Estimated by a model fitted to DFT

4H-CdBr₂(0001) [4H polytype] with a tetragonal Ti₅Si₄(001) overlayer was studied in surrogate r2SCAN+rVV10 (remark: this method failed a lab check: work of separation), where its work of separation (WoS) equals 0.65 J m⁻².
Within surrogate r2SCAN+rVV10, La(111) bonded to Sr-ended SrZrO₃(010) (orthorhombic perovskite structure) (remark: this method failed a lab check: a work of adhesion's change between two substrates) is found to have an interfacial cleavage energy of 1.3 J m⁻².
cubic Sc₃InN(100) with a tetragonal CoGa₃(001) overlayer was studied in surrogate r2SCAN+rVV10, where its work of separation (WoS) equals 2.96 J m⁻².
cubic GaP(110) with an orthorhombic Ca₃AsN(100) overlayer was studied in surrogate r2SCAN+rVV10, where its work of separation (WoS) equals 0.71 J m⁻².
cubic TiRu(110) with a tetragonal WSi₂(101) overlayer was studied in surrogate r2SCAN+rVV10, where its work of separation (WoS) equals 4.76 J m⁻².
cubic BaZrO₃(110) with a cubic YB₆(110) overlayer was studied in surrogate r2SCAN+rVV10 (remark: this method failed a lab check: work of separation), where its work of separation (WoS) equals 2.02 J m⁻².
F-43m BP(110) on Fd-3m Y2Ti2O7(110) was studied in surrogate r2SCAN+rVV10, where its work of separation (WoS) equals 0.79 J m⁻².
tetragonal CoPt(001) with an orthorhombic Ni₃B(001) overlayer was studied in surrogate r2SCAN+rVV10, where its work of separation (WoS) equals 4.73 J m⁻².